Estimated by a model fitted to DFT

cubic NaBr(100) on trigonal BaMg₂Sb₂(0001); ML-estimated r²SCAN+rVV10; work of separation 0.43 J m-2
tetragonal Mn₂Au(001) on cubic BP(110); ML-estimated r²SCAN+rVV10 (remark: this method failed a lab check: work of separation); work of separation 2.63 J m-2
cubic CoSi₂(111) on hexagonal Re(101̄1); ML-estimated r²SCAN+rVV10; work of separation 4.7 J m-2
perovskite KMgH₃(100) on tetragonal AgLaOS(001); ML-estimated r²SCAN+rVV10; work of separation 1.03 J m-2
orthorhombic Nb₂B₃(010) on orthorhombic antiperovskite Sr₃SiO(010); ML-estimated r²SCAN+rVV10 (remark: this method failed a lab check: work of separation); work of separation 1.32 J m-2
tetragonal BaTiO₃(100) on cubic K₂SiF₆(111); ML-estimated r²SCAN+rVV10; work of separation 0.44 J m-2
tetragonal Zr₂Ni(110) on anti-ThCr2Si2-type Gd₂BiO₂(001); ML-estimated r²SCAN+rVV10; work of separation 2.97 J m-2
tetragonal MgF₂(100) on tetragonal Ba₂SnO₄(001); ML-estimated r²SCAN+rVV10; work of separation 0.27 J m-2
K(110) on a ζ-Fe2N-structured V₂C(111) substrate; ML-estimated r²SCAN+rVV10 (remark: this method has passed no lab check, and failed one on pairs that react); work of separation 0.96 J m-2
tetragonal V₃B₂(201) on SiO₂(100) [I4̄2d]; ML-estimated r²SCAN+rVV10 (remark: this method failed a lab check: work of separation); work of separation 2.61 J m-2
Pm-3n Cr3Si(110) on P6/mmm TiB2(10-11); ML-estimated r²SCAN+rVV10; work of separation 4.74 J m-2
orthorhombic Co₂Si(100) on monoclinic Ni₃Sn₄(100); ML-estimated r²SCAN+rVV10; work of separation 3.75 J m-2
Pmmn Ag3Sn(001) on Pbcn Mo2C(111); ML-estimated r²SCAN+rVV10; work of separation 2.79 J m-2
R-3m PdCoO2(01-15) on Im-3m Li(100); ML-estimated r²SCAN+rVV10; work of separation 3.59 J m-2
tetragonal Ta₄N₅(100) on orthorhombic PdSi(101); ML-estimated r²SCAN+rVV10; work of separation 2.19 J m-2
Pnma TiB(101) on P6/mmm AlB2(10-12); ML-estimated r²SCAN+rVV10; work of separation 3.97 J m-2
fcc Rh(111) on hexagonal Na₃P(0001); ML-estimated r²SCAN+rVV10 (remark: this method failed a lab check: work of separation); work of separation 1.21 J m-2
trigonal TiTe₂(0001) on L12 Ni₃Si(111); ML-estimated r²SCAN+rVV10; work of separation 1.24 J m-2
tetragonal TiAl₃(112) on hexagonal Nb₂GaC(0001); ML-estimated r²SCAN+rVV10; work of separation 4.19 J m-2
D03 LaMg₃(100) on fluorite CaF₂(110); ML-estimated r²SCAN+rVV10 (remark: this method failed a lab check: work of separation); work of separation 0.83 J m-2
tetragonal CoPt(100) on CaCu5-type ThIr₅(101̄0); ML-estimated r²SCAN+rVV10; work of separation 4.1 J m-2
tetragonal TiAlN₂(110) [rock salt (100)] on cubic ZrC(100); ML-estimated r²SCAN+rVV10; work of separation 1.6 J m-2
tetragonal Ti₂N(110) on rhombohedral NaYS₂(101̄4); ML-estimated r²SCAN+rVV10 (remark: this method failed a lab check: work of separation); work of separation 1.35 J m-2
Fm-3m Ag(111) on P6322 BaAl2O4(10-10); ML-estimated r²SCAN+rVV10 (remark: this method failed a lab check: work of separation); work of separation 0.93 J m-2